{"compound": "Mg2Si2As3P", "space_group": "P21", "system": "P vacancy, in the growth that favours it most", "method": "ML-r2SCAN+rVV10 with HSE06 band edges", "remark": "further charges may be stable", "formation energy at the VBM for charge state -1 [eV]": 3.65}